Surrogate-model predictions

surrogate r2SCAN+rVV10 predicts that Cmc21 Si2N2O(110) on R-3c Ga2O3(10-11) has a work of separation W_sep of 2.35 J/m2.
surrogate r2SCAN+rVV10 gives AlP(100) (F-43m) on a Ca2PI(10-14) (R-3m) substrate a work of separation W_sep of 1.03 J/m2.